the BiOF (001) [P4/nmm]/CdAs2 (110) [I4122] interface was studied in ML-r²SCAN+rVV10 with HSE06 band edges, where its valence offset (film less substrate) equals -3.30 eV.

the ZnSb (010) [Pbca]/GaAs (110) [F-43m] interface was studied in ML-r²SCAN+rVV10 with HSE06 band edges, where its valence offset (film less substrate) equals 0.33 eV.